O32 Ru21 S16 Ti3 (space group Immm) / ML-r2SCANh / ε(0): 20.3
film of niobium monoxide (100) [Pm-3m] on thorium monotelluride (111) [Pm-3m] / ML-r2SCAN+rVV10 (remark: this method failed a lab check) / work of separation (WoS): 2.79 J/m^2
InAs0.1875P0.8125/AlP0.375Sb0.625 on InP(001) / ML-HSE06 + SOC (remark: this method failed a lab check) / E_v(first layer) - E_v(second layer): -0.36 eV
non-crystalline aluminum tellurium scandium oxynitride (Te/(Al+Te+Sc) = 0.41, Sc/(Al+Te+Sc) = 0.16, N/(N+O) = 0.11) / ML-r2SCAN meta-GGA (remark: a learned potential made the glass) / E_form: -2.29 eV per atom
V3Sn contact on silicon(111), with segregated Ag / ML-r2SCAN with HSE06 band edges (remark: this method failed a lab check) / electron injection barrier: 0.38 eV
interface between Si0.6Al0.4O1.1N0.47 and AlGaAs2 / ML-r2SCAN with hybrid band edges (remark: a learned potential made the glass; this method failed a lab check) / conduction band offset (insulator minus the semiconductor): 2.05 eV
Ca9 Cd2 Mg1 O12 (space group R-3m) / ML-r2SCAN and HSE06 / ε(0): 14.6
(0001) N2 Na1 Ta1 surface (space group R-3m) / ML-r2SCAN meta-GGA / E_vac − E_VBM: 1.58 eV